Estimates, from a fitted model

Each compound, then its ML-estimated E_g [eV]
CrLa₃Se₆: 0.82
Pb₀.₉₈Zn₀.₀₂HfS₃: 1.53
Mg₃Nd₃Sb₄P₃O₉: 1.49
LaGe₃N₅: 3.14
VSiTe₃: 0.39
Hf₀.₇Ti₀.₃Se₂: 0.44
K₆Ta₀.₂Nb₃.₈S₂₅: 1.96
Ag₂ZrK₂S₄: 2.56